Approximate values: calculated results with some random noise added.

Method: approximate HSE; property: segregation energy (from the interior of Si); structure: a substitutional Sn impurity (Ge or Si site) at the Ge-on-Si(111) interface (1.95×10¹⁴/cm²); value: about -0.1 eV.
At the approximate r²SCAN level, the segregation energy (from the interior of Al0.5Ga0.5As) for Ge in place of Al or Ga at the interface of Al0.5Ga0.5As on GaAs(001) (1.56×10¹⁴ per cm²) is about 0.03 eV.
Our approximate r²SCAN estimate of the segregation energy (from the interior of In0.25Ga0.75N) for a substitutional Zn impurity (Ga or In site) at the In0.25Ga0.75N/GaN(0001) interface (2.85×10¹⁴/cm²) is about 0.07 eV.
Using approximate r²SCAN, we find that the segregation energy (from the interior of GaN) for the AlN/GaN(0001) heterojunction with an interfacial Cu interstitial (2.85×10¹⁴/cm²) is about 0.27 eV.
At the approximate r²SCAN level, the segregation energy (from the interior of Ge) for Pb in place of Ge or Si at the interface of Si0.5Ge0.5 on Ge(001) (0.78×10¹⁴ per cm²) (remark: the alloy is an ordered stand-in) is -0.01 eV.
Question: For a substitutional B impurity (Ge or Si site) at the Ge-on-Si(110) interface (0.8×10¹⁴/cm²), what is the segregation energy (from the interior of Ge) in approximate r²SCAN? Answer: 0.1 eV.
For Te in place of Ge or Si at the interface of Si0.5Ge0.5 on Si(110) (0.6×10¹⁴ per cm²) (remark: the alloy is an ordered stand-in), we find the approximate r²SCAN segregation energy (from the interior of Si0.5Ge0.5) to be about -0.03 eV.
For the segregation energy (from the interior of In0.5Al0.5As) of a substitutional Mn impurity (Al or In site) at the In0.5Al0.5As/InP(001) interface (1.43×10¹⁴/cm²), approximate r²SCAN yields 0.1 eV.
If you need the segregation energy (from the interior of Ge) for Bi in place of Ge or Si at the interface of Ge on Si0.25Ge0.75(001) (1.59×10¹⁴ per cm²) (remark: the alloy is an ordered stand-in), approximate HSE gives -0.07 eV.
We report the approximate HSE segregation energy (from the interior of Al0.25Ga0.75As) for Al0.25Ga0.75As on (001) GaAs with N substitution for As at the interface (1.56×10¹⁴/cm²) as 0.00 eV.
The approximate r²SCAN result for the segregation energy (from the interior of GaN) of As in place of N at the interface of In0.25Ga0.75N on GaN(0001) (2.85×10¹⁴ per cm²) is about -0.49 eV.
Approximate r²SCAN | substitutional Zn on the Si site at the GaP/Si(001) interface (0.84×10¹⁴/cm²) | segregation energy (from the interior of Si) | -1.30 eV
The entry for Te replacing Ge or Si at the interface between Si0.75Ge0.25 and the Si(001) substrate (0.84×10¹⁴/cm²) (remark: the alloy is an ordered stand-in) records the approximate r²SCAN segregation energy (from the interior of Si0.75Ge0.25) as about 0.04 eV.
The value we adopt for the approximate r²SCAN segregation energy (from the interior of Si0.75Ge0.25) of Se replacing Ge or Si at the interface between Si0.75Ge0.25 and the Si(110) substrate (1.19×10¹⁴/cm²) (remark: the alloy is an ordered stand-in) is 0.0 eV.
Using approximate HSE, we find that the segregation energy (from the interior of In0.5Ga0.5P) for the In0.5Al0.5P/In0.5Ga0.5P(001) heterojunction with an interfacial H interstitial (1.55×10¹⁴/cm²) is about 0.08 eV.
